According to ML-HSE06 hybrid DFT, the (100) surface of monoclinic KLiTmF$_{5}$ in C2/c, no. 15 (from the bulk band edges) (remark: 4f levels left out) has an ionization energy of 9.1 eV.
According to ML-HSE06 hybrid DFT, the (010) surface of orthorhombic YSc$_{2}$P$_{3}$O$_{12}$ in Cmcm, no. 63 (from the bulk band edges) has an ionization energy of 9.2 eV.
At the ML-r2SCAN meta-GGA level, the (110) surface of Sr3Ga2O8 in Pbcn (from the bulk band edges) shows an ionization energy of 4.9 eV.
According to ML-r2SCAN meta-GGA, the (110) surface of CsRb2WF7 in P4/mbm (from the bulk band edges) has an ionization energy of 3.6 eV.